Machine-learning estimates, not calculations

{"formula": "monoclinic hafnium dioxide", "case": "Hᵢ–Te(O) pair", "xc": "ML-HSE06", "remark": "shallow levels aren't counted", "transition level ε(7+/5+) measured from the VBM [eV]": 0.68}
{"formula": "4H-silicon carbide", "case": "In(C)–Cr(Si) pair", "xc": "ML-predicted HSE06", "remark": "shallow levels aren't counted", "transition level ε(1-/2-) measured from the VBM [eV]": 3.08}
{"formula": "monoclinic HZO", "sg": "Pc, No. 7", "case": "V(O)–Al(Zr) pair, alloy with ordered site occupancy", "xc": "ML-predicted HSE06", "remark": "shallow levels aren't counted", "transition level ε(2+/1+) measured from the VBM [eV]": 0.67}
{"formula": "corundum (aluminium oxide)", "case": "Se(O)–I(O) pair", "xc": "estimated HSE06", "remark": "shallow levels aren't counted", "transition level ε(3+/2+) measured from the VBM [eV]": 1.18}
{"formula": "hexagonal La2O3", "sg": "P-3m1", "case": "Zn on La's site next to interstitial Co", "xc": "ML-predicted HSE06", "remark": "shallow levels aren't counted", "transition level ε(1+/0) measured from the VBM [eV]": 2.64}
{"formula": "β-Si3N4", "sg": "P63/m", "case": "Hf on Si's site next to La on Si's site", "xc": "estimated HSE06", "remark": "shallow levels aren't counted", "transition level ε(1+/0) measured from the VBM [eV]": 0.66}
{"formula": "α-quartz silicon dioxide", "case": "Beᵢ–P(Si) pair", "xc": "estimated HSE06", "remark": "shallow levels aren't counted", "transition level ε(1+/1-) measured from the VBM [eV]": 6.53}